Neural-network predictions for known or invented materials (not first-principles results)

We ran ML-DFT-r2SCAN on La3O15PaTh3Ti in P-1 and found that its heat of formation is -3.9 eV per atom.

We ran ML-DFT-r2SCAN on Ti2V2GaC3 in P63/mmc and found that its plasma frequency is 2.7 eV.

We ran ML-r2SCAN+rVV10 on C4Li6N11NaO2 in C2/c and found that its electron effective mass is 4 m_e.

We ran ML-r2SCAN+rVV10 on the Nb(100)/single-layer MoSSe (Se side down) contact and found that its energy per unit area to separate the interface into unrelaxed slabs is 2.1 J m-2.